Estimates, from a fitted model

For each compound: ML-estimated thermal conductivity [W/(cm K)]; ML-estimated melting temperature [K]; ML-estimated bulk modulus [GPa]
Sn2Ca5P6 [No. 55], 0.019 1500 56
Cu9Se5Tl, 0.0047 1100 67
BeIn1.982Cr0.018O4, 0.10 2100 180
Mn0.97Fe0.02Ca0.0045Sr0.0005SiO3, 0.030 1500 110
GaNaS2, 0.035 1200 36
CoNa2O4, 0.027 820 43
Ca2BaP2, 0.033 1800 39
GaTlO2, 0.026 1200 67
TeN2O8, 0.024 450 17
Ga2AlCa3N5, 0.037 1800 130
Tm0.91In1.09O3, 0.09 2300 170
SmSr4B3O10, 0.014 1800 80
Zr6Ba2BBr17, 0.0076 1100 24
Dy2Ca9In3Sb11, 0.009 1500 44
GaB3Br12, 0.010 290 7.9
Rb9AlTe6, 0.0058 1000 15
Os3Ag2TiSe9, 0.011 1300 90
TlH3, 0.033 370 19
Al2Mn, 0.19 1400 100
CrHfSb, 0.049 1800 120
Ag2BaGeTe4, 0.0052 1000 30
Nb0.6Mn0.4O0.98, 0.14 1900 180
Bi17Ga33Ni50, 0.20 1100 100
Ag9TlSe5 [No. 167], 0.0020 1000 54